Machine-learning estimates, not calculations

4H-SiC (space group P63mc), Cl on C's site next to O on C's site; surrogate HSE06; binding energy (positive if they attract) (Cl_C(+1) + O_C(+1) → Cl_C–O_C(+2)) 1.03 eV
wurtzite AlN (space group P6₃mc), Mn-Y pair (Mn_Al–Y_Al); estimated HSE06; binding energy (positive if they attract) (Mn_Al(0) + Y_Al(0) → Mn_Al–Y_Al(0)) 0.21 eV
m-HfO₂, B-S pair (B_Hf–S_O); ML-HSE06; binding energy (positive if they attract) (B_Hf(-1) + S_O(+6) → B_Hf–S_O(+5)) 5.04 eV
α-quartz SiO₂ (space group P3₂21), vacancy-Cr pair (Va_Si–Crᵢ); ML-predicted HSE06; binding energy (positive if they attract) (v_Si(-2) + Cr_i(+1) → v_Si–Cr_i(-1)) 6.47 eV
cubic BN, O-Re pair (O_N–Re_B); ML-HSE06; binding energy (positive if they attract) (O_N(+1) + Re_B(-1) → O_N–Re_B(0)) 2.25 eV
2H-MoS2 (space group P63/mmc), Ca on Mo's site next to Ca on Mo's site; estimated HSE06; binding energy (positive if they attract) (Fermi level at mid-gap) 0.46 eV
wurtzite GaN (space group P63mc), Li on Ga's site next to interstitial Co; ML-HSE06; binding energy (positive if they attract) (Li_Ga(-2) + Co_i(+2) → Li_Ga–Co_i(0)) 3.13 eV
zinc-blende GaAs (space group F-43m), W on Ga's site next to interstitial H; ML-predicted HSE06; binding energy (positive if they attract) (W_Ga(+1) + H_i(-1) → W_Ga–H_i(0)) 1.16 eV
monoclinic Ga₂O₃, S-Y pair (S_O–Y_Ga); surrogate HSE06; binding energy (positive if they attract) (S_O(+2) + Y_Ga(0) → S_O–Y_Ga(+2)) -0.05 eV
Si-I, N-Si pair (N_Si–Siᵢ); ML-predicted HSE06; binding energy (positive if they attract) (between neutral defects) 3.06 eV
InGaZnO₄ (space group P2/m), As-Mn pair (As_Ga–Mn_Zn), an ordered alloy; ML-estimated HSE06; binding energy (positive if they attract) (As_Ga(0) + Mn_Zn(0) → As_Ga–Mn_Zn(0)) 0.09 eV